These calculated values have been blurred a little, so none is exact.

When F migration by the vacancy mechanism in ZrO2 (P42/nmc, tetragonal, on O's site, paired with a vacancy of O, charge +3) (remark: The guest and the vacancy have formal charges of one sign, so they may repel, and be kept together only by the definition) is treated with approximate DFT-r2SCAN, the energy of the highest saddle point for an impurity jump is 0.4 eV.
Estimated E(impurity in Ge) − E(impurity in Si) for substitutional Ga on Ge or Si sites at the Ge/Si(001) interface (1.69·10¹⁴ at./cm²) (approximate DFT-HSE06): -0.5 eV.
Result for substitutional Sn on Si site 2 (5 Ti and 2 Si neighbors) in the film of the amorphous Ti0.50Si0.50/Si contact (sample 4), approximate HSE06 + SOC level, impurity segregation energy from the bulk: about -0.5 eV.
With the approximate HSE06 + SOC functional, the impurity segregation energy from the bulk for Si-site P at the junction of amorphous Ti0.33(Si,Ge)0.67 with Si0.5Ge0.5 (sample no. 3, layer 3, site no. 1, local environment: 1 Ge, 3 Si) works out to about -0.68 eV.
Question: For InOBr/In2Se3-tet bilayer (remark: this method failed a lab check: barrier for holes), what is the VBM of In2Se3-tet relative to InOBr in approximate r2SCAN+rVV10 with HSE06 band edges? Answer: about 2.50 eV.
Property: upper bound to the energy barrier for migration in three dimensions; system: carbon hopping between interstitial positions in hcp titanium; approximate DFT-r2SCAN value: about 2.4 eV.
Estimated migration barrier along [0 0 1] for gallium hopping between interstitial positions in zircon-type hafnium orthosilicate (singly positive) (approximate DFT-r2SCAN): about 0.03 eV.
For the In-for-Si substitution at plane 4, site 4 (4-fold coordinated by Si) in a-Ti0.50Si0.50-on-Si contact sample 3, the change in electron Schottky barrier height expected from approximate r2SCAN (VASP, relaxed, spin orbit: False) is about 0.8 eV.
The CBM of PtTeS relative to arsenene for PtTeS/arsenene bilayer, according to approximate r2SCAN+rVV10 with HSE06 band edges, is about -1.38 eV.
